In₀.₁₂₅Ga₀.₈₇₅As₀.₆₈₇₅P₀.₃₁₂₅/InAlAs (In content 68.75%) heterostructure, strained to Al₀.₁₂₅Ga₀.₈₇₅P (001) / ML-HSE06 + SOC (remark: this method failed a lab check) / Ev(first layer) - Ev(second layer) -0.20 eV
Cs(NH3)NH2 [I-4] / ML-r2SCAN / electron band mass 0.45 m_0
YVTe₂S₂ [P-1] / ML-HSE06 / predicted E_gap 0.83 eV
K₅Sb₂Nb₃O₁₀F₁₀ [Cm] / ML-r2SCAN / optical permittivity ε_opt 3.00
LuGa₃O₆ [Aea2] / ML-r²SCAN+rVV10 / enthalpy of formation -2.56 eV per atom
kagome-staircase nickel orthovanadate, Ti at the vanadium position (Ti(V)) / an ML model of the study of a defect (r²SCAN, against HSE06's band edges, with one trapped carrier's self-interaction removed) (remark: further charges may be stable) / ΔHf of the defect at EF = E_VBM + Eg/2 in its most favorable growth limit 1.02 eV
Mn₅Co [Cmmm] / ML-r2SCAN / B0 92 GPa
Cs₂KNa₂TlSb₂ [P2₁/c] / ML-r²SCAN+rVV10 (remark: without LO-TO splitting) / highest optical phonon frequency at Γ 171 1/cm